Output of a DFT surrogate:

Calculations on Rh4AuZnGa2 (space group P4/mmm) with ML-DFT (r2SCAN) yield a free-carrier plasma frequency of 4.87 eV.
Calculations on PdReS4 (space group P21/c) with ML-DFT (r2SCAN) yield a free-carrier plasma frequency of 1.83 eV.
Calculations on NiRu7Mg4 (space group P-1) with ML-DFT (r2SCAN) yield a free-carrier plasma frequency of 2.81 eV.
With ML-DFT (r2SCAN), we obtain for PdCr2Ni9 (space group I4mm) a free-carrier plasma frequency of 3.22 eV.
With ML-DFT (r2SCAN), we obtain for LaRh2P2 (space group I4/mmm) a free-carrier plasma frequency of 3.83 eV.
With ML-DFT (r2SCAN), we obtain for Ti4Cu3Zn2 (space group C2/m) a free-carrier plasma frequency of 2.47 eV.
Calculations on AgZn3Co2 (space group I4/mmm) with ML-DFT (r2SCAN) yield a free-carrier plasma frequency of 5.57 eV.
With ML-DFT (r2SCAN), we obtain for Ti9SnSi2C6 (space group P-3m1) a free-carrier plasma frequency of 3.38 eV.
With ML-DFT (r2SCAN), we obtain for SrLaNi2Pd (space group Cmmm) a free-carrier plasma frequency of 3.15 eV.
With ML-DFT (r2SCAN), we obtain for MnSe5Ge (space group P4/mmm) a free-carrier plasma frequency of 3.19 eV.
Calculations on Ta4C3 (space group R3m) with ML-DFT (r2SCAN) yield a free-carrier plasma frequency of 1.96 eV.
With ML-DFT (r2SCAN), we obtain for SrSi2Ge2 (space group P-3m1) a free-carrier plasma frequency of 2.98 eV.